Estimated by a model fitted to DFT

Crystal; Functional; Remark; Result
Nb₅Se₄(100) on top of TiW(100) [bcc (100)]; ML-predicted r2SCAN+rVV10; -; work of separation per unit area 2.2 J/m^2
C2/m TiO(20-1) on I-42d CuAlS2(110); ML-predicted r2SCAN+rVV10; this method failed a lab check: work of separation; work of separation per unit area 1.3 J/m^2
RuB₂(001) on top of trigonal SiO₂(101̄0); ML-predicted r2SCAN+rVV10; this method failed a lab check: work of separation; work of separation per unit area 2.3 J/m^2
Y(0001)/SiO₂(111) (α-cristobalite structure); ML-predicted r2SCAN+rVV10; this method failed a lab check: a work of adhesion's change between two substrates; interface separation energy 2.1 J/m^2
Ti₃Ge(110) on top of BaSnF₆(101̄0); ML-predicted r2SCAN+rVV10; this method failed a lab check: work of separation; work of separation per unit area 1.9 J/m^2
CrB(021) on top of MoP₂(021); ML-predicted r2SCAN+rVV10; -; work of separation per unit area 4 J/m^2
CaO₂(001) on top of AlN(112̄0); ML-predicted r2SCAN+rVV10; -; work of separation per unit area 0.9 J/m^2
Fm-3m Rb2Te(111) on R-3m B6P(0001); ML-predicted r2SCAN+rVV10; -; work of separation per unit area 0.7 J/m^2
TaO₂(101) on top of As(0001); ML-predicted r2SCAN+rVV10; -; work of separation per unit area 0.7 J/m^2
Pt₂Ge(112̄1) on top of ferroelectric orthorhombic HfO₂(210); ML-predicted r2SCAN+rVV10; this method failed a lab check: work of separation; work of separation per unit area 1.3 J/m^2
Pb(111)/WO₂(111) (tugarinovite structure); ML-predicted r2SCAN+rVV10; this method has passed no lab check, and failed one on pairs that react; interface separation energy 0.8 J/m^2
SmRh(110) on top of cubic CuI(110); ML-predicted r2SCAN+rVV10; this method failed a lab check: work of separation; work of separation per unit area 1.4 J/m^2
P63mc KSnAs(10-10) on P4/nmm BiOI(001); ML-predicted r2SCAN+rVV10; -; work of separation per unit area 0.4 J/m^2
P-4m2 AlInP2(112) [zincblende (110)] on I41/amd TiO2(112); ML-predicted r2SCAN+rVV10; -; work of separation per unit area 0.5 J/m^2
ilmenite-type CaSnO₃(101̄4) on top of AlGaAs₂(112) [zincblende (110)]; ML-predicted r2SCAN+rVV10; -; work of separation per unit area 1.6 J/m^2
AlB2-type YSi₂(101̄1) on top of YScO₃(100); ML-predicted r2SCAN+rVV10; this method failed a lab check: work of separation; work of separation per unit area 1.4 J/m^2